ML estimates for real and hypothetical materials

CuY5Ag6 (Pma2) was studied in ML-DFT (r2SCAN), where its imaginary part of the interband dielectric function at 1.5 eV equals 13.8. ScBa2AgGa2 (P-3m1) was studied in ML-DFT (r2SCAN), where its ρλ product along the least favorable axis equals 40.9 ×10⁻¹⁶ Ω m². amorphous Al61B34Si5 was studied in ML-DFT (r2SCAN) (remark: a learned potential made the glass), where its mean nearest-neighbour bond distance equals 2.492 Å. Within ML-DFT (r2SCAN), TiAuMgAl (Pmmm) is found to have a transverse elastic wave velocity vt of 2.78 km/s. Within ML-r2SCAN+rVV10, NaTc12Cl25 (P-1) is found to have a speed of sound (longitudinal) of 2.76 km/s. Within ML-DFT (r2SCAN), OsIn31P32 (P-43m) is found to have a transverse elastic wave velocity vt of 2.61 km/s. Mg2VNi8Ir (F-43m) was studied in ML-DFT (r2SCAN), where its g(EF) equals 0.89 per eV per atom. Within ML-DFT (r2SCAN), V5Ge2SbW (Pmmm) is found to have an abs. cross section per particle volume (small sphere in water, 700–1350 nm) of 4.18 μm²/μm³. Ca4Mn3O10 (Cmce) was studied in ML-r2SCAN+U, where its lattice vibrational free energy at 600 K equals -39 meV/atom. A substitutional Fe impurity at the Zn site (Fe_Zn) in Zn3Te2Se (Cc) was studied in ML-hybrid DFT (HSE06) (remark: further charges may be stable), where its trap depth Ec − Et (0/−) equals 0.40 eV. Within ML-r2SCAN+U, CsGdCuF6 (Imma) is found to have an energy separation to the next conduction band of the same spin of 2.86 eV. Within ML-r2SCAN with HSE06 band edges, an O-site vacancy (V_O) in ordered Sr0.5Ca0.5PtO3 (Pmc2_1) (at the allowed chemical potentials that minimize its formation energy) (remark: further charges may be stable) is found to have an E_form at the VBM (q = +1) of 1.23 eV. RaAl4Se7 (Pmn2_1) was studied in ML-r2SCAN shifted to the HSE06 gap, where its long-wavelength Δn equals 0.029. Ca3Sn3Te4Pt2F3 (P4/nmm) was studied in ML-r2SCAN+rVV10, where its imaginary part of the interband dielectric function at 1 eV equals 6.8. MgScTmO6 (P-31c) was studied in ML-DFT (r2SCAN), where its electron DOS mass mde equals 6.5 m_0. B2O3 (Ia-3) was studied in ML-hybrid DFT (HSE06), where its electronic polarizability equals 4.10 Å³ per formula unit.